formula  method  remark  result
non-crystalline gallium-silicon (28 at.% Ga and 72 at.% Si)  ML-r²SCAN+D3  a learned potential made the glass  predicted electronic gap not counting tail states 1.75 eV
non-crystalline arsenic-antimony-selenium (9 at.% As, 54 at.% Sb and 37 at.% Se)  ML-r²SCAN+D3  a learned potential made the glass  predicted electronic gap not counting tail states 1.10 eV
amorphous Si49Al45La6 oxide  ML-HSE06  a learned potential made the glass  predicted gap with tail states 5.61 eV
non-crystalline germanium-sulfur (26 at.% Ge and 74 at.% S)  ML-HSE06  a learned potential made the glass  predicted electronic gap not counting tail states 3.18 eV
amorphous Si69Al31 oxynitride with 37% N  ML-HSE06  a learned potential made the glass  predicted gap with tail states 4.59 eV
non-crystalline Mg28.5Sr21.5O50  ML-r²SCAN  a learned potential made the glass  predicted gap with tail states 3.17 eV
non-crystalline germanium-antimony-tellurium (15 at.% Ge, 9 at.% Sb and 76 at.% Te)  ML-r²SCAN+D3  a learned potential made the glass  predicted electronic gap not counting tail states 0.91 eV
amorphous SiO2-Y2O3 (molar ratio 71:29)  ML-r²SCAN  a learned potential made the glass  predicted gap with tail states 4.67 eV
non-crystalline Al24La8.1Si6.6O61.3  ML-HSE06  a learned potential made the glass  predicted gap with tail states 5.45 eV
non-crystalline Mg21.6Al15.5Si6O56.9  ML-r²SCAN  a learned potential made the glass  predicted gap with tail states 3.84 eV
non-crystalline La24.9Sr14.4Si3O57.7  ML-HSE06  a learned potential made the glass  predicted gap with tail states 4.48 eV
non-crystalline gallium-germanium-antimony-tellurium-sulfur (9 at.% Ga, 8 at.% Ge, 26 at.% Sb, 34 at.% Te and 23 at.% S)  ML-HSE06  a learned potential made the glass  predicted electronic gap not counting tail states 1.59 eV
non-crystalline Si18.5Al12.2Sc4.4Y1.9O59.2N3.8  ML-HSE06  a learned potential made the glass  predicted gap with tail states 5.01 eV
amorphous Al49Si42Ti9 oxide  ML-r²SCAN  a learned potential made the glass  predicted gap with tail states 3.16 eV
non-crystalline gallium-tellurium-selenium (14 at.% Ga, 26 at.% Te and 60 at.% Se)  ML-HSE06  a learned potential made the glass  predicted electronic gap not counting tail states 1.56 eV
non-crystalline Si31.4Lu2.4O66.3  ML-HSE06  a learned potential made the glass  predicted gap with tail states 6.15 eV
non-crystalline Si20.4Al15.1Ta2.3O48.6N13.7  ML-HSE06  a learned potential made the glass  predicted gap with tail states 4.36 eV
non-crystalline Y21.6Si17O51.6N9.8  ML-HSE06  a learned potential made the glass  predicted gap with tail states 4.63 eV
amorphous Ge44Ga17S28Se11  ML-r²SCAN+D3  a learned potential made the glass  predicted electronic gap not counting tail states 1.50 eV
non-crystalline gallium-silicon-arsenic-sulfur (27 at.% Ga, 27 at.% Si, 37 at.% As and 9 at.% S)  ML-r²SCAN+D3  a learned potential made the glass  predicted electronic gap not counting tail states 1.73 eV
non-crystalline Si21.8Al11.3Y3.3O59.8N3.8  ML-r²SCAN  a learned potential made the glass  predicted gap with tail states 4.10 eV
non-crystalline gallium-germanium-selenium (23 at.% Ga, 21 at.% Ge and 56 at.% Se)  ML-HSE06  a learned potential made the glass  predicted electronic gap not counting tail states 2.27 eV
non-crystalline Si26.1Sc5.4Ti2.5Ta2.2O49N14.6  ML-HSE06  a learned potential made the glass  predicted gap with tail states 3.68 eV
amorphous Si53Sr23Al16Ta8 oxide  ML-HSE06  a learned potential made the glass  predicted gap with tail states 5.41 eV
amorphous Ga49Al46Ti5 oxide  ML-r²SCAN  a learned potential made the glass  predicted gap with tail states 3.41 eV
non-crystalline Si31.4Ta4.3O45.6N18.6  ML-HSE06  a learned potential made the glass  predicted gap with tail states 3.48 eV
non-crystalline Si24.9Al11.7O55.1N8.2  ML-r²SCAN  a learned potential made the glass  predicted gap with tail states 4.03 eV
non-crystalline germanium-arsenic-tellurium (14 at.% Ge, 54 at.% As and 32 at.% Te)  ML-r²SCAN+D3  a learned potential made the glass  predicted electronic gap not counting tail states 1.13 eV
non-crystalline Si20.9Al8.5Y3.9Ti2.1O64.6  ML-HSE06  a learned potential made the glass  predicted gap with tail states 4.85 eV
amorphous Ge10Si9S81  ML-HSE06  a learned potential made the glass  predicted electronic gap not counting tail states 3.28 eV
amorphous Y43Al42Si15 oxide  ML-r²SCAN  a learned potential made the glass  predicted gap with tail states 4.38 eV
non-crystalline Si14.9Al11.9La9Sr1.5O62.7  ML-HSE06  a learned potential made the glass  predicted gap with tail states 5.61 eV